Properties predicted by machine learning for possibly hypothetical materials (not simulated directly):

When RbGaPH in P3m1 is calculated with ML-r²SCAN, the E<sub>form</sub> is -0.47 eV/atom.

When a dilute Ga solute in La in P6<sub>3</sub>/mmc, No. 194 is calculated with ML-r²SCAN, the solution energy relative to the elemental solute is -0.91 eV.

We ran ML-r²SCAN on Dy<sub>2</sub>TeO<sub>6</sub> in P2/c, No. 13 and found that its bulk modulus is 156 GPa.

We ran ML-HSE06, on the structure from r²SCAN on lanthanum titanium oxide (La<sub>2</sub>Ti<sub>4</sub>O<sub>11</sub>) in P2<sub>1</sub>, No. 4 and found that its ε<sub>∞</sub> (HSE06) is 4.95.

When rhombohedral SnSb<sub>2</sub>Te<sub>4</sub>(0001) contacted by rhombohedral Bi(0001) is calculated with ML-r²SCAN+rVV10 with HSE06 band edges (remark: this method failed a lab check), the Schottky barrier Φ<sub>n</sub> is -0.24 eV.

When a (321)-oriented surface of tungsten germanide (W<sub>5</sub>Ge<sub>3</sub>) in I4/mcm, No. 140 is calculated with ML-LDA, the electron work function is 4.70 eV.

When calcium barium tungsten oxide (CaBaW<sub>2</sub>O<sub>8</sub>) in P2<sub>1</sub>/c, No. 14 is calculated with ML-PBE0, the E<sub>form</sub> is -2.68 eV/atom.

We ran ML-r²SCAN+rVV10 with HSE06 band edges on a tetragonal RbN<sub>3</sub>(100)/cubic Xe(110) heterostructure and found that its hole barrier from the film into the substrate is 2.27 eV.

When CuC3N7H2 in P21/c is calculated with ML-r²SCAN+rVV10, the hole effective mass is 6.6 mₑ.

When GaGeO<sub>3</sub> in I4<sub>1</sub>/a, No. 88 (carriers: electrons) is calculated with ML-HSE06 with spin-orbit coupling where it matters, over all directions, the m<sub>e</sub>* is 0.98 mₑ.

When Fe4Co4Ni10SnGe in I4/mmm is calculated with ML-r²SCAN, the shear modulus of elasticity is 83 GPa.

When a (101)-oriented surface of PtPd intermetallic in C2/m, No. 12 is calculated with ML-r²SCAN, the electron work function is 5.41 eV.

We ran an ML model of the study of adsorption in HSE06 (starting from r²SCAN's structures) on the (101) surface of UIrZr in Pnma and found that its hybrid-DFT (HSE06) adsorption energy for *Cl is -2.57 eV.

When a dilute Fe solute in Hf in P6/mmm is calculated with ML-r²SCAN, the solution energy relative to the elemental solute is 1.06 eV.

When non-crystalline Fe<sub>60</sub>B<sub>22</sub>Co<sub>18</sub> is calculated with ML-r²SCAN (remark: a learned potential made the glass), the density ρ is 7.53 g/cm³.

We ran ML-r²SCAN, quasi-harmonic to first order on BaLa<sub>2</sub>BeGaAsO<sub>9</sub> in P2<sub>1</sub>, No. 4 and found that its mean linear thermal expansion coefficient at 300 K from r2SCAN is 9.0 ppm/°C.